Formula & Symmetry & Method & Result \\
\hline
Sr4Y3GeN3O6 & Pmn21 & ML-r2SCAN & r2SCAN electronic dielectric constant 4.41 \\
Sr2LaAlGe2O9 & P63/mcm & ML-r2SCAN & r2SCAN electronic dielectric constant 3.43 \\
Na2YLaSe4 & C2 & ML-r2SCAN & optical permittivity ε_opt 5.52 \\
PbDy2Te4 & P2/m & ML-r2SCAN & r2SCAN electronic dielectric constant 9.4 \\
PbPaF7 & P4_2/mnm & ML-HSE06 & optical permittivity ε_opt 2.57 \\
CdSe & F-43m & ML-HSE06 & optical permittivity ε_opt 6.10 \\
Cs3Cu2AlMo4O16 & I-42d & ML-HSE06, on the structure from r²SCAN+U & optical permittivity ε_opt 3.04 \\
Ba3Zr2Ag6GeO12 & Cm & ML-r2SCAN & r2SCAN electronic dielectric constant 4.81 \\
MgInCrO4 & P4122 & ML-HSE06 & optical permittivity ε_opt 3.78 \\
Cs2Sc2Al2Sn2TeF21 & P-1 & ML-r2SCAN & r2SCAN electronic dielectric constant 2.31 \\
Mg3TiCl7 & P6_3/mmc & ML-HSE06 & optical permittivity ε_opt 2.95 \\
SrBPO5 & P3121 & ML-r2SCAN & optical permittivity ε_opt 2.72 \\